# Machine-learning estimates for known or invented materials

We ran ML-HSE06 + spin-orbit coupling on the interface of InGaAs (56.25% In) with GaAsSb (31.25% Sb), coherently strained to (001)-oriented Al0.5625Ga0.4375P (remark: this method failed a lab check) and found that its band offset VBM(In0.5625Ga0.4375As) − VBM(GaAs0.6875Sb0.3125) is -0.3 eV.
When monolayer WSi2N4/ZrSiTe is calculated with ML-r²SCAN+rVV10 with HSE06 band edges (remark: this method failed a lab check), the electron Schottky barrier is 1.9 eV.